Machine-learning estimates, not calculations

zincblende ZnTe, zinc-vacancy-assisted migration of zinc-site scandium, -1 charge state by estimated DFT (r2SCAN) → migration barrier 1.32 eV